Surrogate-model predictions

| formula | method | interface separation energy [J m⁻²] |
|---|---|---|
| Pm-3m SrMg(100) on Im-3m Na(110) | estimated r2SCAN+rVV10 | 0.7 |
| CaS (100) deposited on Th2N2Te (103) | estimated r2SCAN+rVV10 | 0.9 |